Every entry in this file is a machine-learned estimate of what the listed functional would return, not a calculated or measured result. Some random noise has been added.

Modelling a vacancy decorated with two Al and two N on adjacent substitutional sites in α-Ge with surrogate HSE, one finds that the full dissociation energy (cost of separating the cluster into a vacancy and individual dopants, all neutral) is 3.85 eV.
In this work, the binding energy E<sub>b</sub> (neutral defects, isolated defects minus complex) for H on Si's site next to interstitial Cr in zinc-blende SiGe (F-43m, an ordered alloy) at the surrogate HSE level is about 2.2 eV.
Property: E_bind (> 0 is attractive) for neutral pair from neutral constituents; system: the C_i-Ni_Ge complex in diamond-cubic Ge (Fd-3m); surrogate HSE value: 2.2 eV.
The surrogate HSE data give the E_bind (neutral defects, > 0 is attractive) for interstitial lithium paired with interstitial fluorine in diamond-cubic germanium (Fd-3m) as 1.14 eV.
For a S–Pt defect pair (Sᵢ–Pt_Si) in Si, the surrogate HSE E_bind (energy released on pairing) for neutral pair from neutral constituents is 0.9 eV.
Note on Zr_Si-H_Si in diamond cubic silicon (Fd-3m, #227): complex binding energy (neutral defects, positive means attraction) with surrogate HSE is about 3.1 eV.
With surrogate HSE, the total neutral-cluster binding energy for a cluster of one B and one Ge substituted next to a vacancy in diamond cubic elemental silicon (Fd-3m, no. 227) is about 1.40 eV.
The value we adopt for the surrogate HSE E<sub>bind</sub> (positive if bound) for neutral pair from neutral constituents of the (F<sub>Si</sub>–Ru<sub>i</sub>) defect complex in silicon is 2.79 eV.
Based on surrogate HSE, the binding energy of the complex (positive = bound) for neutral pair from neutral constituents for a complex of a substitutional Y atom and an interstitial vanadium atom in diamond cubic Si (#227) is estimated at 2.1 eV.
The short answer is that the surrogate HSE pairing energy for neutral pair from neutral constituents (positive if bound) for Sr on Ge's site next to interstitial Sc in zinc-blende SiGe (F-43m, an ordered alloy) is about 2.8 eV.
We consider one Au atom in an interstitial position bound to the vacancy-centred Al3V cluster in α-germanium (remark: all defects neutral), for which the surrogate HSE stepwise interstitial binding energy is 4.6 eV.
For a system consisting of a monovacancy with one Se and three Mg substituted in its first shell in α-Ge, the surrogate HSE total binding energy (energy released on assembling the neutral cluster from isolated neutral defects) is 5.0 eV.
